Predictions of a model fitted to DFT for possibly hypothetical materials (not calculations).

ML-r2SCAN+rVV10 run on MoZnNb₂Hf₂ (P3̄m1, no. 164), (101̄1) facet finished: γ_surf = 2.5 J/m2
ML-r²SCAN run on IrMgO₄ (Cmmm, no. 65), (130) facet finished: γ_surf = 1.2 J/m2
ML-GGA-PBEsol run on NiHfAsH (P4/nmm, no. 129), (001) facet finished: γ_surf = 1.2 J/m2
ML-r²SCAN run on Pt₄ReV (F4̄3m, no. 216), (110) facet finished: γ_surf = 2.0 J/m2
ML-r²SCAN run on ThSrN₂ (P6₃/mmc, no. 194), (112̄0) facet finished: γ_surf = 1.1 J/m2
ML-r2SCAN+rVV10 run on Sc₅S₇ (C2/m, no. 12), (101) facet finished: γ_surf = 0.8 J/m2
ML-r²SCAN run on NaCd₂HP₂O₈ (P1̄, no. 2), (010) facet finished: γ_surf = 0.5 J/m2
ML-r²SCAN run on PbCd₇Sc₈Si₁₆P₃₂ (I4̄, no. 82), (110) facet finished: γ_surf = 0.8 J/m2
ML-r²SCAN run on Cd₂TeSe (Amm2, no. 38), (015) facet finished: γ_surf = 0.3 J/m2
ML-r²SCAN run on GaCo₇ (Fm3̄m, no. 225), (211) facet finished: γ_surf = 2.3 J/m2
ML-r²SCAN run on PrPtSn (Pnma), (001) surface finished: γ_surf = 1.3 J/m2
ML-r2SCAN+rVV10 run on K2MgHf2Se6 (Pmc21), (010) surface finished: γ_surf = 0.4 J/m2
ML-r²SCAN run on Rb₂Zr₃O₈ (P1̄, no. 2), (001) facet finished: γ_surf = 0.3 J/m2
ML-r²SCAN run on W₃ZrHf₁₁N₂₂ (C2/m, no. 12), (401) facet finished: γ_surf = 1.4 J/m2
ML-r²SCAN run on Ni7GaSb2 (I4/mmm), (101) surface finished: γ_surf = 1.5 J/m2
ML-RPBE run on Ag₃B (Pnma, no. 62), (021) facet finished: γ_surf = 0.6 J/m2